Surrogate-model predictions

Ge, diffusion of interstitial Co, neutral charge state; ML-predicted HSE06; migration barrier 0.14 eV
Au, migration of the Ga_Au–V_Au pair; surrogate r2SCAN; migration barrier 0.43 eV